- Nb12Sn3Sb (space group Pmmm): ML-r²SCAN imaginary dielectric function ε2 (interband only) at 1.5 eV 32.2
- Pd2LaIn (space group I4/mmm): ML-r²SCAN imaginary dielectric function ε2 (interband only) at 1.5 eV 17.4
- BiSb2S5 (space group R-3m): ML-r2SCAN+rVV10 imaginary dielectric function ε2 (interband only) at 1.5 eV 3.21
- V4GaSb2Te6 (space group F-43m): ML-r²SCAN imaginary dielectric function ε2 (interband only) at 1.5 eV 9.1
- Ba2MgGa4Al3 (space group P-4m2): ML-r²SCAN imaginary dielectric function ε2 (interband only) at 1.5 eV 21.0
- Hf4ZnAsSb2 (space group P-6m2): ML-r²SCAN imaginary dielectric function ε2 (interband only) at 1.5 eV 20.3
- Cs2Ca (space group P63/mmc): ML-r²SCAN imaginary dielectric function ε2 (interband only) at 1.5 eV 6.9
- PdAl6 (space group Cmcm): ML-r²SCAN imaginary dielectric function ε2 (interband only) at 1.5 eV 47.0
- HfZrSc3SnC5 (space group Cm): ML-r²SCAN imaginary dielectric function ε2 (interband only) at 1.5 eV 15.1
- SrIr2ZnGa2 (space group P-3m1): ML-r²SCAN imaginary dielectric function ε2 (interband only) at 1.5 eV 22.3
- YTiGa (space group P4/nmm): ML-r²SCAN imaginary dielectric function ε2 (interband only) at 1.5 eV 22.1
- MnMo8Pd2Au3 (space group I-43m): ML-r²SCAN imaginary dielectric function ε2 (interband only) at 1.5 eV 40.1
- Au3Zn2Pd2 (space group R-3m): ML-r²SCAN imaginary dielectric function ε2 (interband only) at 1.5 eV 14.1
- Pr6Mg12Mn8Sn11Ge15 (space group Pmmm): ML-r²SCAN imaginary dielectric function ε2 (interband only) at 1.5 eV 26.6
- Sr3Y2Sc20Sb15S10 (space group P42/mcm): ML-r²SCAN imaginary dielectric function ε2 (interband only) at 1.5 eV 9.0
- Ti6PtSb2 (space group P-62m): ML-r²SCAN imaginary dielectric function ε2 (interband only) at 1.5 eV 31.3